Estimated by a model fitted to DFT

## bixbyite yttrium oxide, migration of the selenium interstitial, neutral
surrogate r2SCAN results
migration barrier: 1.01 eV

## tetragonal zirconia, diffusion of the Sn_Zr-V_Zr complex, -4 charge state
ML-estimated HSE06 results
migration barrier: 2.93 eV

## GaSb in F-43m, Br migration by the interstitial mechanism, zinc-blende, charge +1
ML-r2SCAN results
migration barrier: 1.03 eV